Estimated by a model fitted to DFT

We ran ML-estimated HSE06 hybrid DFT on Nb on Ga's site next to S on O's site in β-Ga2O3 (C2/m) and found that its binding energy of the complex (E_F = E_v + E_g/2, positive = bound) is -0.27 eV.
When C on O's site next to Y on Be's site in wurtzite BeO (P63mc) is calculated with estimated HSE06 hybrid DFT, the binding energy of the complex (C_O× + Y_Be• ⇌ (C_O-Y_Be)•, positive = bound) is 1.23 eV.
We ran estimated HSE06 hybrid DFT on Zn on Ga's site next to interstitial N in zinc-blende GaAs (F-43m) and found that its binding energy of the complex (Zn_Ga′ + Nᵢ′ ⇌ (Zn_Ga-Nᵢ)′′, positive = bound) is -0.29 eV.
When a P–Co defect pair (P_Sn–Coᵢ) in rutile tin dioxide (P4₂/mnm, tetragonal) is calculated with ML-HSE06 hybrid DFT, the binding energy of the complex (P_Sn• + Coᵢ••• ⇌ (P_Sn-Coᵢ)••••, positive = bound) is -0.25 eV.